Estimated by a model fitted to DFT

tetragonal Ni$_{2}$B(101) on rhombohedral NaYS$_{2}$(10-14) | ML-estimated r2SCAN+rVV10 (remark: this method failed a lab check: work of separation) | ideal work of separation 1.5 J m⁻²
Pt(111) on CaWO4(112) (scheelite structure) | ML-estimated r2SCAN+rVV10 (remark: this method failed a lab check: a work of adhesion's change between two substrates) | ideal work of separation 0.75 J m⁻²
Fm-3m TiC(100) on I41md TaAs(101) | ML-estimated r2SCAN+rVV10 | ideal work of separation 2.17 J m⁻²
I4/mcm W2B(101) on Fm-3m Li3Sb(100) | ML-estimated r2SCAN+rVV10 (remark: this method failed a lab check: work of separation) | ideal work of separation 2.41 J m⁻²